Estimates for ideal, clean interfaces

I4/m Nb4N5(100) on Fm-3m SrS(100) by ML-r2SCAN+rVV10 (remark: this method failed a lab check: work of separation) → work of separation 1.02 J/m²
P42/mnm SnO2(110) on Pm-3m CsBr(110) by ML-r2SCAN+rVV10 → work of separation 0.64 J/m²